| Crystal | Functional | Remark | WF_eff [eV] |
|---|---|---|---|
| a-Al2O3–Ta3Pb interface, interfacial oxygen 4.5 nm⁻² | ML-r2SCAN | a learned potential made the glass; this method failed a lab check | 4.31 |
| a-HfO2–Au3Ag interface | ML-r2SCAN | a learned potential made the glass; this method failed a lab check | 4.54 |
| a-ZrO2–TaSi interface | ML-r2SCAN | a learned potential made the glass; this method failed a lab check | 4.05 |
| largely disordered PbPd on amorphous HfO2 with 4.5 O/nm² between them | ML-r2SCAN | a learned potential made the glass; this method failed a lab check | 5.34 |
| Mn3W on amorphous HfO2 | ML-r2SCAN | a learned potential made the glass; this method failed a lab check | 4.00 |
| a-HfO2–LaZn interface | ML-r2SCAN | a learned potential made the glass; this method failed a lab check | 3.32 |
| a-Al2O3–crystalline MoTiC2 interface, interfacial oxygen 4.5 nm⁻² | ML-r2SCAN | a learned potential made the glass; this method failed a lab check | 4.24 |
| a-SiO2–Tl3Nb interface | ML-r2SCAN | a learned potential made the glass; this method failed a lab check | 3.79 |
| a-Al2O3–CuZr interface | ML-r2SCAN | a learned potential made the glass; this method failed a lab check | 3.73 |
| Zr3Fe on amorphous ZrO2 | ML-r2SCAN | a learned potential made the glass; this method failed a lab check | 3.69 |
| a-SiO2–Re3Lu interface | ML-r2SCAN | a learned potential made the glass; this method failed a lab check | 3.49 |
| a-ZrO2–largely disordered Ni3Hf interface | ML-r2SCAN | a learned potential made the glass; this method failed a lab check | 3.82 |
| a-Al2O3–HfMg interface, interfacial oxygen 7 nm⁻² | ML-r2SCAN | a learned potential made the glass; this method failed a lab check | 3.27 |
| IrMg on amorphous Al2O3 with 2 O/nm² between them | ML-r2SCAN | a learned potential made the glass; this method failed a lab check | 3.66 |
| a-ZrO2–crystalline MoCr interface | ML-r2SCAN | a learned potential made the glass; this method failed a lab check | 3.89 |
| largely disordered Zr3Pt on amorphous HfO2 | ML-r2SCAN | a learned potential made the glass; this method failed a lab check | 3.56 |
| a-ZrO2–crystalline AlHf interface | ML-r2SCAN | a learned potential made the glass; this method failed a lab check | 3.65 |
| a-ZrO2–Sc3Hf interface | ML-r2SCAN | a learned potential made the glass; this method failed a lab check | 3.60 |
| crystalline MoNbN2 on amorphous ZrO2 with 4.5 O/nm² between them | ML-r2SCAN | a learned potential made the glass; this method failed a lab check | 4.81 |
| a-HfO2–largely disordered NiY interface | ML-r2SCAN | a learned potential made the glass; this method failed a lab check | 3.41 |
| a-Al2O3–crystalline Hf3V interface | ML-r2SCAN | a learned potential made the glass; this method failed a lab check | 3.58 |
| CdRh on amorphous HfSiO4 with 4.5 O/nm² between them | ML-r2SCAN | a learned potential made the glass; this method failed a lab check | 5.22 |
| a-ZrO2–crystalline Ti3WC4 interface, interfacial oxygen 4.5 nm⁻² | ML-r2SCAN | a learned potential made the glass; this method failed a lab check | 3.74 |
| a-ZrO2–largely disordered Zn3V interface, interfacial oxygen 2 nm⁻² | ML-r2SCAN | a learned potential made the glass; this method failed a lab check | 4.04 |
| Tl3Zr on amorphous SiO2 | ML-r2SCAN | a learned potential made the glass; this method failed a lab check | 3.81 |
| a-Al2O3–crystalline HfYC2 interface, interfacial oxygen 2 nm⁻² | ML-r2SCAN | a learned potential made the glass; this method failed a lab check | 3.40 |
| a-Al2O3–HfLa interface, interfacial oxygen 2 nm⁻² | ML-r2SCAN | a learned potential made the glass; this method failed a lab check | 3.30 |
| a-Al2O3–crystalline Mo3HfN4 interface | ML-r2SCAN | a learned potential made the glass; this method failed a lab check | 3.45 |
| a-ZrO2–largely disordered NbTl interface, interfacial oxygen 4.5 nm⁻² | ML-r2SCAN | a learned potential made the glass; this method failed a lab check | 4.15 |
| a-SiO2–BeIn interface | ML-r2SCAN | a learned potential made the glass; this method failed a lab check | 3.98 |
| a-HfO2–Nb3Al interface | ML-r2SCAN | a learned potential made the glass; this method failed a lab check | 3.70 |
| a-HfSiO4–crystalline Re3In interface | ML-r2SCAN | a learned potential made the glass; this method failed a lab check | 4.53 |